These notes report only estimates from a machine-learned model of what the named methods would give, not calculations or measurements. Some random noise has been added.

We report the estimated hybrid DFT (HSE06) E$_{b}$ (positive = bound) for neutral defects for the complex formed by substitutional Te on the S site and a F interstitial in 2H-tungsten disulfide as about 0.5 eV.
With estimated DFT (r2SCAN), the best-site segregation energy for an extra Zr atom between lattice sites at the boundary between Ge (100) and a film of amorphous SiO2 (remark: an idealized interface; a learned potential made the glass) is -5.51 eV.
Estimated DFT (r2SCAN) predicts the bulk-to-interface transfer energy (dopant energy at the best interface site minus that in the semiconductor) for interstitial Co sitting between the amorphous Al0.5Ca0.5O0.91N0.23 film and the Si3Ge (001) surface (remark: an idealized interface; a learned potential made the glass) to be -1.0 eV.
Our estimated hybrid DFT (HSE06) estimate of the sequential binding energy (energy with which the preformed neutral cluster holds one further neutral interstitial) for one Co atom in an interstitial position held at the vacancy-dopant cluster Zn3V in germanium is 1.5 eV.
The binding energy Eb for neutral defects (positive = bound) obtained with estimated hybrid DFT (HSE06) for the complex formed by a substitutional barium impurity at the indium site and platinum in an interstitial position (Ba_In–Pt_i) in ZB indium(III) phosphide is 1.6 eV.
When a substitutional Ga atom at the interface that Si (110) forms with PdCu3 (remark: an idealized interface) is treated with estimated DFT (r2SCAN), the energy of segregation (dopant at the optimal interface site minus dopant in the semiconductor) is -0.9 eV.
For reference, the estimated DFT (r2SCAN) interfacial dopant segregation energy for an extra F atom between lattice sites at the Si (110) face beneath a layer of Mg (remark: an idealized interface) is about -3.6 eV.
Modelling the Y–Ba complex (Y_Si–Ba_Si) in diamond cubic Si (Fd-3m, no. 227) with estimated hybrid DFT (HSE06), one finds that the binding energy (positive if they attract) (between neutral defects) is 2.4 eV.
